Machine-learning estimates, not calculations

| formula | functional | remark | result |
|---|---|---|---|
| Pmn21 WTe2(001) on Im-3m Ta(110) | surrogate r2SCAN+rVV10 | - | ideal work of separation (W_sep) 1.7 J m-2 |
| interface between Co(0001) and LiF(110) (rock salt structure) | surrogate r2SCAN+rVV10 | this method failed a lab check: a work of adhesion's change between two substrates | separation work 0.6 J m-2 |
| Sn(101) on BaMg2As2(10-11) | surrogate r2SCAN+rVV10 | this method failed a lab check: work of separation | ideal work of separation (W_sep) 0.7 J m-2 |
| Na2Se(110) on SiO2(001) [P41212] | surrogate r2SCAN+rVV10 | - | ideal work of separation (W_sep) 1.7 J m-2 |
| SrMg(111) on hexagonal Co(10-10) | surrogate r2SCAN+rVV10 | - | ideal work of separation (W_sep) 2.7 J m-2 |
| TiW(100) [bcc (100)] on Ta2Te3(20-1) | surrogate r2SCAN+rVV10 | - | ideal work of separation (W_sep) 1.7 J m-2 |
| Ir3Ge7(100) on WN(10-10) | surrogate r2SCAN+rVV10 | - | ideal work of separation (W_sep) 1.4 J m-2 |
| P63/mmc AlTi4N3(0001) on Fm-3m TiC(100) | surrogate r2SCAN+rVV10 | - | ideal work of separation (W_sep) 4.3 J m-2 |
| CsCuO(110) on AlN(10-10) | surrogate r2SCAN+rVV10 | - | ideal work of separation (W_sep) 0.7 J m-2 |
| V2GaC(10-10) on Hf2Si(101) | surrogate r2SCAN+rVV10 | - | ideal work of separation (W_sep) 2.4 J m-2 |
| MoGe2(001) on CaTi2O4(010) | surrogate r2SCAN+rVV10 | - | ideal work of separation (W_sep) 2.2 J m-2 |
| CoAl(110) on Na2O(111) (antifluorite structure) | surrogate r2SCAN+rVV10 | this method failed a lab check: a work of adhesion's change between two substrates | separation work 0.6 J m-2 |
| Ru(0001) on NbTe2(20-1) | surrogate r2SCAN+rVV10 | - | ideal work of separation (W_sep) 2.1 J m-2 |
| CdAs2O6(10-11) on Te3SeO8(001) | surrogate r2SCAN+rVV10 | - | ideal work of separation (W_sep) 0.6 J m-2 |
| P21/c Co2Al9(011) on P6/mmm YCu5(10-10) | surrogate r2SCAN+rVV10 | - | ideal work of separation (W_sep) 2.9 J m-2 |
| interface between Ir(001) and YAlO3(010) (orthorhombic perovskite structure) | surrogate r2SCAN+rVV10 | this method failed a lab check: a work of adhesion's change between two substrates | separation work 2.3 J m-2 |
| interface between Zr(0001) and C-terminated WC(0001) (tungsten carbide structure) | surrogate r2SCAN+rVV10 | this method has passed no lab check, and failed one on pairs that react | separation work 7.7 J m-2 |
| Sc2C(10-10) on In(110) | surrogate r2SCAN+rVV10 | - | ideal work of separation (W_sep) 2.5 J m-2 |
| ScPt3(111) on NdHg(111) | surrogate r2SCAN+rVV10 | - | ideal work of separation (W_sep) 3.1 J m-2 |
| Nb5Si3(110) on TaN(11-20) [P-6m2] | surrogate r2SCAN+rVV10 | - | ideal work of separation (W_sep) 3.7 J m-2 |
| V3Sn(100) on LaTe(100) | surrogate r2SCAN+rVV10 | - | ideal work of separation (W_sep) 1.5 J m-2 |
| Ta(110) on MnPt(001) | surrogate r2SCAN+rVV10 | - | ideal work of separation (W_sep) 4.7 J m-2 |
| Rh2P(110) on Cu(110) | surrogate r2SCAN+rVV10 | - | ideal work of separation (W_sep) 2.8 J m-2 |
| HfGe2(010) on BiOCl(001) | surrogate r2SCAN+rVV10 | this method failed a lab check: work of separation | ideal work of separation (W_sep) 1.1 J m-2 |